Output of a DFT surrogate for possibly hypothetical materials (not calculations).

EuMg2H9S4I5 [C2/c] by ML-r2SCAN => electronic permittivity by r2SCAN 3.62
RhSn11O24 [Pmmm] by ML-r2SCAN => electronic permittivity 4.70
C9H13NO2S [P2_1] by ML-r2SCAN => electronic permittivity by r2SCAN 2.63
BaCu2P2O6 [P-1] by ML-r2SCAN => electronic permittivity 3.34
Hf7SnO16 [P1] by ML-r2SCANh => electronic permittivity 4.35
La4SbO4I [P-1] by ML-r2SCAN => electronic permittivity 6.74
Cs4Ba2VCo2F16 [F-43m] by ML-HSE06 => electronic permittivity 2.27
La2OS2 [Ibam] by ML-HSE06 => electronic permittivity 5.53
Bi4Te5S [Cm] by ML-HSE06 => electronic permittivity 21.7
Li4Cu2AsP [Pmn2_1] by ML-r2SCAN => electronic permittivity by r2SCAN 9.2
LiMgSnSi2N5 [P2_1] by ML-r2SCAN => electronic permittivity 4.57
LiScSi2O6 [C2/c] by ML-HSE06 => electronic permittivity 2.86
Ni2P2O7 [P2_1/c] by ML-HSE06 => electronic permittivity 3.07
Bi4As8O17 [Pc] by ML-r2SCAN+U => electronic permittivity 4.54
Bi6WO12 [R-3] by ML-r2SCAN => electronic permittivity 5.99
Fr3OsH7 [Fmm2] by ML-r2SCAN => electronic permittivity by r2SCAN 3.52
CdGeP2 [I-42d] by ML-r2SCAN and r2SCAN+rVV10 => electronic permittivity 10.7
CaVO3Br [Pnma] by ML-HSE06 => electronic permittivity 3.70
Zn2WO5 [P2_1/c] by ML-HSE06 => electronic permittivity 4.01
In3AsTe3 [Cm] by ML-r2SCAN => electronic permittivity 10.5
K4Li4H8Pd3 [C2/m] by ML-r2SCAN => electronic permittivity 5.30
Ti3CrSO9 [Cc] by ML-HSE06 => electronic permittivity 4.97
KSb2S4 [P-1] by ML-r2SCAN => electronic permittivity by r2SCAN 7.25
Y3NiAlTe7 [P6_3] by ML-HSE06 => electronic permittivity 9.3
La2Te2S [R-3] by ML-r2SCAN and r2SCAN+rVV10 => electronic permittivity 7.30
K3AlO3 [P2_1/c] by ML-HSE06 => electronic permittivity 2.52
FeInCrF6 [C2] by ML-HSE06 => electronic permittivity 2.57
H5C7O [I4_1md] by ML-HSE06 => electronic permittivity 3.03
KAgTa2O6 [R32] by ML-r2SCAN => electronic permittivity 5.30
MoO2(HVO4)·H2O [P2_1/m] by ML-HSE06 => electronic permittivity 3.53
Bi3GaS6 [P2_1/m] by ML-r2SCAN+rVV10 and HSE06 => electronic permittivity 9.2
KTa3O6(SO3)2 [P-3m1] by ML-HSE06 => electronic permittivity 3.53